Task: estimate the ML-DFT (r2SCAN) result for Ba3Y6Si24Pt2Au (Amm2).
Answer: sunlight absorbed by an opaque piece 43 %

Q: What does ML-DFT (r2SCAN) give for Al₂Ru₃La₁₂ (I4/mmm)?
A: The sunlight absorbed by an opaque piece is 37 %.

Task: estimate the ML-r²SCAN+rVV10 result for WTa₃Te₄ (P-43m).
Answer: sunlight absorbed by an opaque piece 58 %

Task: estimate the ML-DFT (r2SCAN) result for AlLa₂B₂ (Cmmm).
Answer: sunlight absorbed by an opaque piece 44 %

Task: estimate the ML-DFT (r2SCAN) result for Y5Pt2Si5 (C2/m).
Answer: sunlight absorbed by an opaque piece 48 %

Task: estimate the ML-DFT (r2SCAN) result for W₆Nb₅Sc (P4/mbm).
Answer: sunlight absorbed by an opaque piece 34 %

Q: What does ML-DFT (r2SCAN) give for Pd₄Ca₃Ge₄ (Immm)?
A: The sunlight absorbed by an opaque piece is 39 %.

Q: What does ML-DFT (r2SCAN) give for Y₅Ge₃C (P6₃/mcm)?
A: The sunlight absorbed by an opaque piece is 54 %.

Q: What does ML-DFT (r2SCAN) give for La3Pd3Ga8 (Immm)?
A: The sunlight absorbed by an opaque piece is 41 %.

Task: estimate the ML-DFT (r2SCAN) result for Cu₆MgHfSm₄Si₁₀ (Ibam).
Answer: sunlight absorbed by an opaque piece 45 %

Task: estimate the ML-DFT (r2SCAN) result for Mo₂VTaB₄ (Cm).
Answer: sunlight absorbed by an opaque piece 40 %

Task: estimate the ML-DFT (r2SCAN) result for Ca6La3Cr2Ni3Sn2 (I-42m).
Answer: sunlight absorbed by an opaque piece 47 %

Q: What does ML-DFT (r2SCAN) give for Au₄LaSb (F-43m)?
A: The sunlight absorbed by an opaque piece is 40 %.

Q: What does ML-DFT (r2SCAN) give for NiW₃C₂ (P6₃/mmc)?
A: The sunlight absorbed by an opaque piece is 42 %.

Q: What does ML-DFT (r2SCAN) give for W₂Rh₁₆Pt₉Sn₃Al₉ (I4mm)?
A: The sunlight absorbed by an opaque piece is 41 %.

Q: What does ML-DFT (r2SCAN) give for Ru₅Y₅LaC₂N₃ (Cm)?
A: The sunlight absorbed by an opaque piece is 47 %.

Q: What does ML-DFT (r2SCAN) give for Ho2RuAuC (P4/mmm)?
A: The sunlight absorbed by an opaque piece is 45 %.

Q: What does ML-DFT (r2SCAN) give for RhCdSb4 (P3)?
A: The sunlight absorbed by an opaque piece is 41 %.

Q: What does ML-DFT (r2SCAN) give for Rh2GaP (P21/c)?
A: The sunlight absorbed by an opaque piece is 49 %.

Task: estimate the ML-DFT (r2SCAN) result for Co₆Al₂TiUMg₆ (P-3m1).
Answer: sunlight absorbed by an opaque piece 42 %

Q: What does ML-DFT (r2SCAN) give for SrOs2GaP (I4mm)?
A: The sunlight absorbed by an opaque piece is 53 %.

Q: What does ML-DFT (r2SCAN) give for Zn₆Ti₂Zr (P6/mmm)?
A: The sunlight absorbed by an opaque piece is 46 %.

Task: estimate the ML-DFT (r2SCAN) result for Ga₃Ge (Fm-3m).
Answer: sunlight absorbed by an opaque piece 10 %

Q: What does ML-DFT (r2SCAN) give for Ag5Sn2 (C2/c)?
A: The sunlight absorbed by an opaque piece is 26 %.

Q: What does ML-DFT (r2SCAN) give for Ho8Mg2Zr2Ta (Cm)?
A: The sunlight absorbed by an opaque piece is 39 %.

Q: What does ML-DFT (r2SCAN) give for Ga₅ZnSc₂ (Pbam)?
A: The sunlight absorbed by an opaque piece is 35 %.

Task: estimate the ML-DFT (r2SCAN) result for Ga₄AgTe (C2/m).
Answer: sunlight absorbed by an opaque piece 38 %

Q: What does ML-DFT (r2SCAN) give for PtNiCu₄La₂ (Amm2)?
A: The sunlight absorbed by an opaque piece is 42 %.

Q: What does ML-DFT (r2SCAN) give for Co4Ni9Cu3 (Pmm2)?
A: The sunlight absorbed by an opaque piece is 28 %.

Q: What does ML-r²SCAN+rVV10 give for Y₂Ca₃Sb₄ (I4/mmm)?
A: The sunlight absorbed by an opaque piece is 62 %.

Task: estimate the ML-DFT (r2SCAN) result for In₂Zn₂Sr (I4/mmm).
Answer: sunlight absorbed by an opaque piece 37 %

Task: estimate the ML-DFT (r2SCAN) result for OIn₂Fe₃ (Cm).
Answer: sunlight absorbed by an opaque piece 43 %